| compound | method | remark | electron barrier [eV] |
|---|---|---|---|
| amorphous Zn0.6Y0.4O1.2 on a 3C-SiC substrate | ML-r2SCAN with hybrid band edges | a learned potential made the glass; this method failed a lab check | 1.03 |